{"formula": "VPt contact on CdTe(001)", "xc": "ML-r²SCAN", "interface energy [J/m²]": 1.1}
{"formula": "Pt7Cu contact on CdZnTe2(110)", "xc": "ML-r²SCAN", "interface energy [J/m²]": 0.6}
{"formula": "PdCoO2 contact on AlGaN2(0001)", "xc": "ML-r²SCAN", "interface energy [J/m²]": -2.4}
{"formula": "TaAl3 contact on ZnTe(001)", "xc": "ML-r²SCAN", "interface energy [J/m²]": 1.3}
{"formula": "WIr contact on GaP(110)", "xc": "ML-r²SCAN", "interface energy [J/m²]": 1.1}
{"formula": "ZrGa2 contact on BP(110)", "xc": "ML-r²SCAN", "interface energy [J/m²]": 1.5}
{"formula": "BeCu contact on ZnSe(110)", "xc": "ML-r²SCAN", "interface energy [J/m²]": 1.3}
{"formula": "VN contact on InGaAs2(001)", "xc": "ML-r²SCAN", "interface energy [J/m²]": 0.9}